Surrogate-model predictions

Crystal, Method, Remark, Work of interfacial separation [J m-2]
hexagonal La(0001) deposited on AuZn(110), ML-predicted r2SCAN+rVV10, -, 2.62
I4/mmm Bi2O2Se(103) on Pnma CsPbBr3(010), ML-predicted r2SCAN+rVV10, -, 0.53
TiRe(111) deposited on SmRh(111), ML-predicted r2SCAN+rVV10, -, 4.26
WTe2(001) deposited on ZnSe(110), ML-predicted r2SCAN+rVV10, this method failed a lab check: work of separation, 0.23